Surrogate-model predictions

Within estimated r2SCAN+rVV10, hexagonal TaB<sub>2</sub>(10-11)/orthorhombic KAuO<sub>2</sub>(011) (remark: this method failed a lab check: work of separation) is found to have an ideal work of separation of 1.6 J/m². Within estimated r2SCAN+rVV10, fcc Cu(100)/tetragonal CrO<sub>2</sub>(100) is found to have an ideal work of separation of 1.8 J/m². Within estimated r2SCAN+rVV10, cubic ZnGa<sub>2</sub>O<sub>4</sub>(111)/trigonal CaMg<sub>2</sub>N<sub>2</sub>(0001) is found to have an ideal work of separation of 2.6 J/m². cubic NbO(100)/L10 NbIr(110) was studied in estimated r2SCAN+rVV10, where its ideal work of separation equals 4.4 J/m². Within estimated r2SCAN+rVV10, P21/m PbTi3O7(100) on F-43m SiGe(110) is found to have an ideal work of separation of 1.3 J/m². Within estimated r2SCAN+rVV10, cubic Ge(100)/cubic MgS(100) is found to have an ideal work of separation of 0.5 J/m². hexagonal HfB<sub>2</sub>(0001)/delafossite PtCoO<sub>2</sub>(01-12) was studied in estimated r2SCAN+rVV10, where its ideal work of separation equals 4.6 J/m². Within estimated r2SCAN+rVV10, cubic TiRu(100)/tetragonal W<sub>2</sub>B(001) is found to have an ideal work of separation of 5.4 J/m². Within estimated r2SCAN+rVV10, tetragonal Nb<sub>3</sub>Si<sub>2</sub>(110)/TaN(10-10) [P-6m2] is found to have an ideal work of separation of 3 J/m². Within estimated r2SCAN+rVV10, orthorhombic Y<sub>4</sub>C<sub>5</sub>(110)/rhombohedral PdCoO<sub>2</sub>(01-15) is found to have an ideal work of separation of 2.9 J/m². Within estimated r2SCAN+rVV10, rhombohedral Zr<sub>3</sub>O(0001)/orthorhombic Cr<sub>3</sub>C<sub>2</sub>(001) is found to have an ideal work of separation of 4.9 J/m². anti-ThCr2Si2-type Gd<sub>2</sub>BiO<sub>2</sub>(101)/cubic FeCo(110) was studied in estimated r2SCAN+rVV10, where its ideal work of separation equals 1.9 J/m².